crystal	symmetry	functional	rms Fermi velocity [×10⁵ m/s]
ordered Hf₀.₅Zr₀.₅Ga₂In	P4/mmm, No. 123	ML-r²SCAN	8.3